Estimates for ideal, clean interfaces

Compound & Method & Work of separation (WoS) [J/m2] \\
\hline
R-3m Ti5Al2C3(0001) on P21212 Pd7Se4(010) & ML-estimated r2SCAN+rVV10 & 4.46 \\
YCu5(10-10) deposited on NbB(001) & ML-estimated r2SCAN+rVV10 & 3.51 \\